Compound & Space group & Theory & Atomic volume [A^3/atom] \\
\hline
Ca4Mg6O15 & C2/c & ML-HSE06 & 11.5 \\
Ca6PN2I3 & C2/m & ML-r²SCAN+rVV10 & 24.7 \\
AlZn6GaAs6 & P1 & ML-HSE06 & 21.1 \\
Mo6GaGe & Pm-3 & ML-r²SCAN & 15.1 \\
HgGe2Br6 & C2/m & ML-r²SCAN+rVV10 & 30.1 \\
Li2Ti3SnBr12 & P42/mbc & ML-r²SCAN & 29.2 \\
YbPtSrSn & Pnma & ML-r²SCAN & 27.3 \\
Au4Be3 & Im-3m & ML-r²SCAN & 13.7 \\